Rough figures, taken from calculations and perturbed at random.

The approximate DFT-r2SCAN number for the migration barrier (in all three dimensions) of vacancy-mediated ruthenium diffusion on the molybdenum sublattice in bcc Mo is 1.30 eV.
According to approximate DFT-HSE06, the migration barrier (within the (1 0 0) plane) for vacancy-mediated fluorine diffusion on the oxygen sublattice in monoclinic ZrO2 (triply positive) (remark: The guest and the vacancy have formal charges of one sign, so they may repel, and be kept together only by the definition) equals 1.25 eV.
The approximate DFT-r2SCAN value of the migration barrier (within the (-1 0 2) plane) for interstitial sodium diffusion in monoclinic ZrO2 (singly positive) is about 1.8 eV.
The approximate DFT-HSE06 result for the migration barrier (in all three dimensions) of vacancy-mediated selenium diffusion on the silicon sublattice in 3C-SiC (singly positive, unpaired electrons: 1) is about 6.9 eV.
For reference, the approximate DFT-r2SCAN migration barrier (in all three dimensions) for Zn migration by the interstitial mechanism in MgO (Fm-3m, rock-salt, charge +2) is about 0.86 eV.
The approximate DFT-r2SCAN functional places the migration barrier (in all three dimensions) for vacancy-mediated selenium diffusion on the carbon sublattice in diamond-cubic C (net charge 0) (remark: r2SCAN's barrier changed by +0.40 eV from the smaller supercell to the larger, so it may not be converged in the cell's size; The program warned of excitonic_instability at the lowest form or on the highest hop, so an electronic state may not be the lowest; At the highest saddle the closed shell isn't the lowest electronic state) at 9.03 eV.
We report the approximate DFT-r2SCAN migration barrier (along [0 0 1]) for interstitial zinc diffusion in α-quartz SiO2 (net charge 0) as about 0.15 eV.
In the case of Mg migration by the vacancy mechanism in BeO (P63mc, wurtzite, on Be's site, paired with a vacancy of Be, charge -2), the migration barrier (within the (0 0 1) plane) from approximate DFT-r2SCAN is 1.3 eV.
In the approximate DFT-HSE06 description of vacancy-mediated titanium diffusion on the zinc sublattice in zinc-blende ZnSe (net charge 0), the migration barrier (in all three dimensions) is 1.89 eV.
